Calculated results with some random noise added

Task: estimate the approximate HSE06 result for the complex formed by hydrogen at an interstitial site and hydrogen at an interstitial site in fluorite calcium fluoride.
Answer: E_bind (energy cost of separating the pair) for H_i^-1 + H_i^+1 -> (H_i-H_i)^0 3.65 eV

Q: What does approximate HSE06 give for the complex formed by an aluminum-on-silicon substitution and an yttrium-on-hafnium substitution in zircon-type hafnium silicate?
A: The E_bind (energy cost of separating the pair) for Fermi energy at mid-gap is -0.45 eV.

Task: estimate the approximate HSE06 result for the complex formed by a molybdenum-on-tungsten substitution and hydrogen at an interstitial site in 2H-tungsten diselenide (space group P63/mmc).
Answer: E_bind (energy cost of separating the pair) for Fermi energy at the conduction band edge -0.05 eV

Q: What does approximate HSE06 give for the complex formed by a lithium-on-aluminum substitution and an oxygen-on-nitrogen substitution in aluminum nitride (AlN)?
A: The E_bind (energy cost of separating the pair) for Li_Al^0 + O_N^+1 -> (Li_Al-O_N)^+1 is 0.63 eV.

Task: estimate the approximate HSE06 result for Si on Zr's site next to Ta on Zr's site in monoclinic ZrO2 (space group P21/c) (remark: some electrons of Si_Zr–Ta_Zr(-2) may be the host's own).
Answer: E(-1/-2) - E_VBM 5.35 eV

Task: estimate the approximate HSE06 result for the complex formed by a carbon-on-silicon substitution and potassium at an interstitial site in quartz (silica) (space group P3221).
Answer: E_bind (energy cost of separating the pair) for C_Si^+1 + K_i^+1 -> (C_Si-K_i)^+2 0.17 eV

Q: What does approximate HSE06 give for the complex formed by an arsenic-on-nitrogen substitution and a beryllium-on-gallium substitution in gallium nitride (GaN) (remark: As_N–Be_Ga can rearrange into a lower defect)?
A: The E_bind (energy cost of separating the pair) for As_N^0 + Be_Ga^-1 -> (As_N-Be_Ga)^-1 is 0.63 eV.

Task: estimate the approximate HSE06 result for the complex formed by an aluminum-on-hafnium substitution and a fluorine-on-oxygen substitution in HZO (HfZrO4) (space group Pc) (ordered alloy).
Answer: E_CBM - E(+1/0) 4.71 eV